All results below come from a machine-learned surrogate that estimates what the named method would give; none is a calculation or measurement. Some random noise has been added.

Within the ML-predicted DFT (r2SCAN) approximation, the interface segregation energy (lowest-energy interface site minus semiconductor bulk site) for the Sn-on-Si substitution at the interface of Si (100) with an overlayer of Sb (remark: an idealized interface) takes the value -0.55 eV.
The value we adopt for the ML-predicted DFT (r2SCAN) best-site segregation energy (interface minus semiconductor interior) of an interface between Sr (fcc) and Si (111) containing the P-on-Si substitution (remark: an idealized interface) is about -1.9 eV.
Going by ML-predicted DFT (r2SCAN), the interfacial dopant segregation energy for interstitial Ta where PtSi meets SiGe (110) (remark: an idealized interface) should be -1.93 eV.
With exchange and correlation described by ML-predicted DFT (r2SCAN), the segregation energy (energy change on moving the dopant from inside the semiconductor to its most stable interface site) for a single Zn atom replacing Si located at the SiGe (100)/Al boundary (remark: an idealized interface) is about -0.3 eV.
We report the ML-predicted DFT (r2SCAN) dopant segregation energy for Ti at an interstitial site located at the Si (100)/BaGe boundary (remark: an idealized interface) as about -0.49 eV.
ML-predicted DFT (r2SCAN) segregation energy (energy change on moving the dopant from inside the semiconductor to its most stable interface site) for interstitial Hf at the interface of Ru2Si on SiGe (110) (remark: an idealized interface): -2.49 eV.
ML-predicted DFT (r2SCAN) puts the segregation energy per dopant atom for the Li_i defect located at the Si (100)/Al0.6Nd0.4O1.5 boundary (remark: an idealized interface; a learned potential made the glass) at -1.6 eV.
We consider Cr on Si (100) with the Hf interstitial at the interface (remark: an idealized interface), for which the ML-predicted DFT (r2SCAN) dopant segregation energy (best interface site relative to the semiconductor interior, negative if the interface is preferred) is -3.5 eV.
Our ML-predicted DFT (r2SCAN) estimate of the interface segregation energy (referenced to the dopant inside the semiconductor, negative if the best interface site attracts it) for the In-on-Si substitution at the interface that Si (100) forms with Zr3Ga2 (relaxed from COD 1522710) (remark: an idealized interface) is -1.3 eV.
For a system consisting of one As atom in place of a host Ge atom at an interface site in the HfSn (relaxed from COD 2310242)/Ge (100) stack (remark: an idealized interface), the ML-predicted DFT (r2SCAN) best-site segregation energy (interface minus semiconductor interior) is -1.7 eV.
Our ML-predicted DFT (r2SCAN) estimate of the segregation energy for the N-on-Ge substitution at the Ge (111) face beneath a layer of ScGe (remark: an idealized interface) is about -2.8 eV.
In this work, the interface segregation energy for the Al0.7Ca0.3O1.35/SiGe3 (001) heterointerface hosting the Ag_i defect (remark: an idealized interface; a learned potential made the glass) at the ML-predicted DFT (r2SCAN) level is -1.5 eV.
With exchange and correlation described by ML-predicted DFT (r2SCAN), the best-site segregation energy (interface minus semiconductor interior) for the Ti5Si3 (Mn5Si3 type)/Ge (100) interface with one Hf atom in an interstitial position (remark: an idealized interface) is about -2.37 eV.
Note on the Bi-on-Si substitution at the interface between Ni3Ge and Si (110) (remark: an idealized interface): interfacial dopant segregation energy with ML-predicted DFT (r2SCAN) is -1.31 eV.
If you need the interfacial segregation energy (energy at the preferred interface site, taking the semiconductor interior as zero) for Mo at an interstitial site at the boundary between SiGe (110) and a film of Ti5Ge3 (remark: an idealized interface), ML-predicted DFT (r2SCAN) gives -1.8 eV.
